Calculated results with some random noise added

beta-Si3N4 [P63/m], Mg on Si's site next to a vacancy of N by approximate HSE06 => binding energy (positive if they attract) (Mg_Si(-2) + v_N(+1) → Mg_Si–v_N(-1)) 3.09 eV
sapphire (Al2O3), complex of substitutional C on the O site and substitutional C on the O site by approximate HSE06 (remark: C_O–C_O(+4) may not be converged; the host may rearrange around C_O–C_O(+4); a level of C_O–C_O may be missing) => binding energy (positive if they attract) (C_O(+2) + C_O(+2) → C_O–C_O(+4)) 3.18 eV